Estimated by a model fitted to DFT

Crystal & System & Theory & Remark & ε(+/0) − Ev [eV] \\
\hline
monoclinic HfO2 & substitutional silver on the hafnium site next to substitutional phosphorus on the hafnium site (AgHf–PHf) & ML-HSE & shallow levels aren't counted & 0.71 \\